ML estimates (not calculations)

ML-HSE06 + SOC run on GaAs0.1875Sb0.8125/GaP0.25Sb0.75 on In0.375Al0.625As(001) (remark: this method failed a lab check) finished: valence band offset ΔE_v (positive if lower in GaP0.25Sb0.75) = 0.14 eV
ML-r2SCAN+rVV10 run on amorphous titanium-germanium (7 at.% Ti and 93 at.% Ge, mass density 2.519 g cm⁻³) (remark: a learned potential made the glass) finished: E = 102 GPa
ML-r2SCAN run on BaCa2Mg (P4mm) finished: plasma frequency ω_p = 2.80 eV
ML-r2SCAN+rVV10 run on C (P63/mmc), single tungsten impurity atom finished: solution energy relative to the elemental solute = 4.81 eV
ML-HSE06 run on BaZn2Ga2N4 (P42/m) finished: high-frequency dielectric constant = 5.95
ML-r2SCAN+rVV10 with HSE06 band edges run on interface between CuAu(101) and orthorhombic perovskite-type LaGaO3(120) finished: electron Schottky barrier = 2.69 eV
ML-r2SCAN run on Ti2Pd/β-Ga2O3(001) finished: interfacial energy = -2.75 J m-2
ML-r2SCAN+D3 run on amorphous arsenic-tellurium (13 at.% As and 87 at.% Te) (remark: a learned potential made the glass) finished: estimated band gap excluding tail states = 0.85 eV
ML-r2SCAN+U run on LaTi3V2O11 (Pnma) finished: orientation-averaged linear expansion coefficient α(300 K) = 6.7 ppm/°C
ML-r2SCAN run on VTe3(001) surface (P21/m) finished: energy of chlorine adsorption with the regularized-restored SCAN (r²SCAN) functional = 0.32 eV
ML-r2SCAN+rVV10 run on Tl2HgSiSe4 (I-42m), (001) surface finished: E_vac − E_VBM = 4.87 eV
ML-r2SCAN run on a-Al2O3–TcV interface (remark: a learned potential made the glass) finished: work of adhesion W_ad for rigid separation = 2.50 J m-2
ML-r2SCAN+rVV10 run on amorphous Sn24.6Mg3.9Ge3.5In3.2O64.9 (remark: a learned potential made the glass) finished: density ρ = 6.17 g cm⁻³
ML-r2SCAN+rVV10 run on Pbam Ti9Se2(010) on R-3m B6As(0001) (remark: this method failed a lab check) finished: work of separation per unit area = 3.31 J m-2
ML-r2SCAN+rVV10 and HSE06 run on K6CoS4 (P63mc) finished: static dielectric constant ε_0 = 6.54
ML-r2SCAN on a learned potential's paths run on Cu6Er2O (Fm-3m), Cu migration by the interstitial mechanism, path: the easiest finished: E_m = 0.17 eV